{"formula": "rhombohedral K3Tl3NiF8", "sg": "R-3m", "xc": "ML-DFT (r2SCAN)", "shear modulus [GPa]": 11.8}
{"formula": "Rh(100) (Fm-3m)/CrN(100) (Fm-3m) interface", "xc": "ML-r2SCAN+rVV10 with HSE06 band edges", "remark": "this method failed a lab check", "electron barrier [eV]": 0.45}
{"formula": "Zn2Al2Sn2O9", "sg": "Pbcn", "xc": "ML-DFT (r2SCAN)", "static permittivity": 11.6}
{"formula": "triclinic WInGe", "sg": "P-1", "xc": "ML-DFT (r2SCAN)", "bulk modulus [GPa]": 126}